NiSc8HfAs10 [#12]
functional: ML-DFT (r2SCAN)
absorptive part of the interband relative permittivity at 1 eV: 17

Pt5NiSe12 [#12]
functional: ML-r²SCAN+rVV10
resistivity × MFP along the best axis: 152 ×10⁻¹⁶ Ω m²

Ru(0001) on VC(001) (rock salt structure)
functional: ML-r²SCAN+rVV10
remark: this method failed a lab check
contact angle: 82 deg

CaInPd2Ge2 [P-3m1]
functional: ML-DFT (r2SCAN)
633 nm reflectance: 62 %